Machine-learning estimates, not calculations

{"formula": "I4/mcm CoSn2(100) on Fm-3m Pt(100)", "xc": "ML-predicted r²SCAN+rVV10", "work of separation [J/m²]": 3.51}